Learned estimates of DFT results for possibly hypothetical materials (not simulated directly):

[ML-r2SCAN] SnIn4La5 (P4/mmm): energy of formation = -0.67 eV per atom